Properties predicted by machine learning for possibly hypothetical materials (not first-principles results):

Compound; Space group; Method; Result
ZnRh₄O₈; Imm2; ML-HSE06 hybrid DFT; estimated band gap 0.04 eV
Ir₂Au₂Ga; Cmc2₁; ML-r2SCAN meta-GGA; enthalpy of formation -0.06 eV/atom